# Neural-network predictions for known or invented materials (not calculations)

According to ML-r2SCAN, the (110) surface of Ba3Mg4Zn4 [I-43m] has a workfunction of 2.6 eV. At the ML-r2SCAN level, a Ni2B contact to InGaP2 (110) shows an interfacial energy σ of 1.0 J m-2. At the ML-r²SCAN+U and HSE06 level, PbZnF6 [R-3] shows a static ε_r of 7. At the ML-r²SCAN+U level, the radium strontium tungsten oxide Ra2SrWO6 [#36] shows a predicted band gap of 3.3 eV. According to ML-r2SCAN, Mg6Ni2In intermetallic [#71] has a plasma energy ħω_p of 4.0 eV. At the ML-r2SCAN level, an amorphous SiO2/HfO2 gate stack with 50% B–50% Ho oxide dipole layer (remark: a learned potential made the glass; this method failed a lab check; the HfO2 is largely crystalline) shows a ΔV_T of -0.24 V. According to ML-r²SCAN+rVV10, LaS8Cl3 [#2] has a formation energy of -0.8 eV atom⁻¹. At the ML-r²SCAN+rVV10 level, Y2RhBi [P21/m] shows a bulk elastic modulus of 77 GPa. According to ML-r²SCAN+rVV10 with HSE06 band edges, orthorhombic LaOS (110) grown on hexagonal CdSe (11-20) has a valence band offset (LaOS relative to CdSe) of 1.0 eV. At the ML-r2SCAN level, a-SiScOxNy (Si:Sc = 63:37, O:N = 60:40) (remark: a learned potential made the glass) shows a formation energy per atom (ΔE_f) of -2.4 eV atom⁻¹. According to ML-r2SCAN, Ca2Zn5Si3 [P4mm] has a modulus of elasticity in shear of 48 GPa. According to ML-HSE06 with spin–orbit coupling, the Si0.875Bi0.125–SiGe (Ge content 56.25%) heterointerface, pseudomorphic on Si0.65625Ge0.34375(001) (remark: this method failed a lab check) has a valence band offset (Si0.875Bi0.125 relative to Si0.4375Ge0.5625) of -0.1 eV.